{"compound": "monoclinic Ca₃TiSn₂PdO₁₂", "space_group": "C2/c", "system": "absolute temperature 300 K", "method": "ML-r2SCAN", "κ_lat without phonon-isotope scattering [W/m-K]": 4}
{"compound": "LaAlTeO6", "space_group": "P-31c", "system": "at 300 K", "method": "ML-r2SCAN", "κ_lat without phonon-isotope scattering [W/m-K]": 8}
{"compound": "monoclinic Mn₃ZnSi₄Ag₈Te₈O₈", "space_group": "C2", "system": "absolute temperature 300 K", "method": "ML-r2SCAN", "κ_lat without phonon-isotope scattering [W/m-K]": 0.5}
{"compound": "chalcopyrite CdSiSb₂", "system": "absolute temperature 300 K", "method": "ML-r²SCAN+rVV10", "κ_lat without phonon-isotope scattering [W/m-K]": 6}
{"compound": "orthorhombic CsScHgSe₃", "space_group": "Cmcm", "system": "absolute temperature 300 K", "method": "ML-r²SCAN+rVV10", "κ_lat without phonon-isotope scattering [W/m-K]": 1.0}
{"compound": "monoclinic ordered Rb₀.₅K₃.₅CoO₃", "space_group": "C2/m", "system": "absolute temperature 300 K", "method": "ML-r²SCAN+U", "κ_lat without phonon-isotope scattering [W/m-K]": 0.9}
{"compound": "monoclinic ordered AgAlTe₁.₅Se₀.₅", "space_group": "Cm", "system": "absolute temperature 300 K", "method": "ML-r²SCAN+rVV10", "κ_lat without phonon-isotope scattering [W/m-K]": 1.0}
{"compound": "TaTl3Po3Se", "space_group": "P-1", "system": "at 300 K", "method": "ML-r2SCAN", "κ_lat without phonon-isotope scattering [W/m-K]": 0.30}
{"compound": "monoclinic SrCrO(AsO₄)", "space_group": "P2₁/c", "system": "absolute temperature 300 K", "method": "ML-r²SCAN+U", "κ_lat without phonon-isotope scattering [W/m-K]": 4}
{"compound": "monoclinic Rb₄Ge₃B₆O₁₇", "space_group": "Cc", "system": "absolute temperature 300 K", "method": "ML-r2SCAN", "κ_lat without phonon-isotope scattering [W/m-K]": 0.9}
{"compound": "triclinic Cd₃Ge₂Se₉", "space_group": "P1̄", "method": "ML-r²SCAN+rVV10", "isotopically pure average lattice thermal conductivity at 300 K (r2SCAN, BTE) [W/m-K]": 0.7}
{"compound": "monoclinic MnGeSi₂N₅", "space_group": "P2₁/c", "system": "absolute temperature 300 K", "method": "ML-r2SCAN", "κ_lat without phonon-isotope scattering [W/m-K]": 30}
{"compound": "tetragonal magnesium tantalate", "space_group": "P4₂/mnm", "method": "ML-r2SCAN", "isotopically pure average lattice thermal conductivity at 300 K (r2SCAN, BTE) [W/m-K]": 7}
{"compound": "tetragonal ordered LiGa₀.₅Al₀.₅Te₂", "space_group": "I4̄", "system": "temperature: 300", "method": "ML-r²SCAN+rVV10", "isotopically pure average lattice thermal conductivity at 300 K (r2SCAN, BTE) [W/m-K]": 6}
{"compound": "Na3CrCl6", "space_group": "P-31c", "system": "at 300 K", "method": "ML-r²SCAN+U", "κ_lat without phonon-isotope scattering [W/m-K]": 0.9}
{"compound": "orthorhombic Ca₂Y₂Mg₆Si₃O₁₇", "space_group": "Immm", "system": "absolute temperature 300 K", "method": "ML-r2SCAN", "κ_lat without phonon-isotope scattering [W/m-K]": 2.7}